NaSrNiN2 (Cmm2) was studied in ML-r2SCAN, where its shear modulus equals 29.3 GPa.